Crystal & Symmetry & Functional & Poisson's ratio σ \\
\hline
Zn4RhCu2Al & R-3m & ML-r2SCAN meta-GGA & 0.350 \\
Ti6C5O & #12 & ML-r2SCAN meta-GGA & 0.194 \\